Estimates for ideal, clean interfaces

According to ML-r2SCAN+rVV10, Immm Na2PtO2(001) on Pnma TlF3(010) has a W$_{sep}$ of 2.16 J/m².

According to ML-r2SCAN+rVV10, TiSi$_2$(111) [Fddd] covered by NbAs$_2$(001) [C2/m] has a W$_{sep}$ of 2.8 J/m².

At the ML-r2SCAN+rVV10 level, TeO$_2$(110) [P4$_1$2$_1$2] covered by ZnS(111)B [F$\bar{4}$3m] shows a W$_{sep}$ of 0.64 J/m².

At the ML-r2SCAN+rVV10 level, AlAs(100) [F$\bar{4}$3m] covered by In$_4$Se$_3$(100) [Pnnm] shows a W$_{sep}$ of 1.19 J/m².

According to ML-r2SCAN+rVV10, Ag(001) on Si3N4(10−10) (α-silicon nitride structure) (remark: this method failed its lab check) has a W$_{sep}$ of 1.27 J/m².

According to ML-r2SCAN+rVV10, I4/mcm CuAl2(211) on Pbcm PbO(100) (remark: this method failed a lab check: work of separation) has a W$_{sep}$ of 0.57 J/m².

According to ML-r2SCAN+rVV10, Fm-3m RaF2(111) on I4/mmm Bi2O2Se(101) has a W$_{sep}$ of 0.74 J/m².

According to ML-r2SCAN+rVV10, SrSe(100) [Fm$\bar{3}$m] covered by Pt(111) [Fm$\bar{3}$m] (remark: this method failed a lab check: work of separation) has a W$_{sep}$ of 1.31 J/m².

At the ML-r2SCAN+rVV10 level, the WSi$_2$(101)/Mo(110) interface (remark: this method has passed no lab check, and failed one on pairs that react) shows a W$_{sep}$ of 4.36 J/m².

According to ML-r2SCAN+rVV10, Pd$_2$Ge(10$\bar{1}$0) [P$\bar{6}$2m] covered by Mo$_5$Ge$_3$(100) [I4/mcm] has a W$_{sep}$ of 2.75 J/m².

At the ML-r2SCAN+rVV10 level, CsPbF$_3$(110) [Pm$\bar{3}$m] covered by WC(10$\bar{1}$0) [P$\bar{6}$m2] (remark: this method failed a lab check: work of separation) shows a W$_{sep}$ of 0.75 J/m².

At the ML-r2SCAN+rVV10 level, InSbS$_3$(001) [Pnma] covered by Ru$_5$Si$_3$(100) [Pbam] (remark: this method failed a lab check: work of separation) shows a W$_{sep}$ of 2.9 J/m².

At the ML-r2SCAN+rVV10 level, La$_2$O$_2$S(0001) [P$\bar{3}$m1] covered by RuAl(100) [Pm$\bar{3}$m] (remark: this method failed a lab check: work of separation) shows a W$_{sep}$ of 1.89 J/m².

At the ML-r2SCAN+rVV10 level, Sr$_2$NI(0001) [R$\bar{3}$m] covered by LaPb$_3$(110) [Pm$\bar{3}$m] (remark: this method failed a lab check: work of separation) shows a W$_{sep}$ of 0.52 J/m².

At the ML-r2SCAN+rVV10 level, SnF$_3$(110) [Fm$\bar{3}$m] covered by LaP(100) [Fm$\bar{3}$m] shows a W$_{sep}$ of 0.76 J/m².

At the ML-r2SCAN+rVV10 level, P6222 TaGe2(10-11) on Fm-3m RbCl(110) (remark: this method failed a lab check: work of separation) shows a W$_{sep}$ of 0.45 J/m².

At the ML-r2SCAN+rVV10 level, I4/mmm Gd2BiO2(101) on I4/mmm WSi2(101) shows a W$_{sep}$ of 1.7 J/m².

According to ML-r2SCAN+rVV10, NbC(100) [Fm$\bar{3}$m] covered by HfH$_2$(112) [I4/mmm] has a W$_{sep}$ of 2.87 J/m².

According to ML-r2SCAN+rVV10, I41md NbP(001) on P-421c Pd4S(110) has a W$_{sep}$ of 4.18 J/m².

According to ML-r2SCAN+rVV10, Ca(100) [Fm$\bar{3}$m] covered by NiGe(001) [Pnma] has a W$_{sep}$ of 2.17 J/m².

At the ML-r2SCAN+rVV10 level, Mo$_2$N(101) [I4$_1$/amd] covered by TiTc(100) [Pm$\bar{3}$m] shows a W$_{sep}$ of 5.9 J/m².

According to ML-r2SCAN+rVV10, P63/mmc Ti3AlC2(0001) on R-3c InF3(0001) (remark: this method failed a lab check: work of separation) has a W$_{sep}$ of 5.25 J/m².

According to ML-r2SCAN+rVV10, Cu$_2$CdGeSe$_4$(001) [I$\bar{4}$2m] covered by NbPd$_3$(001) [I4/mmm] (remark: this method failed a lab check: work of separation) has a W$_{sep}$ of 2.52 J/m².

According to ML-r2SCAN+rVV10, BaCu$_2$O$_2$(001) [I4$_1$/amd] covered by CuAu(001) [P4/mmm] (remark: this method failed a lab check: work of separation) has a W$_{sep}$ of 1.74 J/m².

At the ML-r2SCAN+rVV10 level, the AlN(11$\bar{2}$0)/CuAu(101) interface (remark: this method failed its lab check) shows a W$_{sep}$ of 1.75 J/m².

According to ML-r2SCAN+rVV10, the Pt-terminated PtCoO$_2$(0001)/Re(0001) interface (remark: this method has passed no lab check, and failed one on pairs that react) has a W$_{sep}$ of 6.42 J/m².

At the ML-r2SCAN+rVV10 level, La$_2$Zr$_2$O$_7$(110) [Fd$\bar{3}$m] covered by TiIr$_3$(110) [Pm$\bar{3}$m] (remark: this method failed a lab check: work of separation) shows a W$_{sep}$ of 1.51 J/m².

According to ML-r2SCAN+rVV10, HfB$_2$(0001) [P6/mmm] covered by LaSb(100) [Fm$\bar{3}$m] has a W$_{sep}$ of 2.58 J/m².

According to ML-r2SCAN+rVV10, CsPbF$_3$(100) [Pm$\bar{3}$m] covered by ScNi$_2$(100) [Fd$\bar{3}$m] (remark: this method failed a lab check: work of separation) has a W$_{sep}$ of 2.54 J/m².

According to ML-r2SCAN+rVV10, P6222 NbSi2(0001) on F-43m InAs(111)A (remark: this method failed a lab check: work of separation) has a W$_{sep}$ of 1.69 J/m².

At the ML-r2SCAN+rVV10 level, Pm-3m LuMg(111) on Im-3m W(111) shows a W$_{sep}$ of 3.85 J/m².

According to ML-r2SCAN+rVV10, SrP(10$\bar{1}$0) [P$\bar{6}$2m] covered by CaS(100) [Fm$\bar{3}$m] has a W$_{sep}$ of 0.81 J/m².